| formula | symmetry | theory | ε(0) |
|---|---|---|---|
| praseodymium aluminate | Pnma, No. 62 | ML-r2SCANh | 19.8 |